Crystal & Space group & System & Theory & Adsorption energy of OH by RPBE [eV] \\
\hline
Ca2Ga2O5 & Ima2 & (010) surface & ML-RPBE & 0.75 \\